Surrogate-model predictions

{"formula": "Al(111) on LaBO3(011)", "xc": "ML-estimated r²SCAN+rVV10", "remark": "this method failed a lab check: work of separation", "work of separation [J/m²]": 0.7}
{"formula": "NdPt2(111) on YH2(111)", "xc": "ML-estimated r²SCAN+rVV10", "work of separation [J/m²]": 2}
{"formula": "TbZn(100) on IrO2(110)", "xc": "ML-estimated r²SCAN+rVV10", "work of separation [J/m²]": 5.5}
{"formula": "Sc(0001) in contact with Ta-terminated ε-Fe2N-structured Ta2N(0001)", "xc": "ML-estimated r²SCAN+rVV10", "remark": "this method has passed no lab check, and failed one on pairs that react", "work of separation [J/m²]": 3.9}